Machine-learning estimates, not calculations

{"formula": "ErSb (100)/SrMg₂N₂ (0001) interface", "xc": "surrogate r2SCAN+rVV10", "remark": "this method failed a lab check: work of separation", "work of separation [J m⁻²]": 0.9}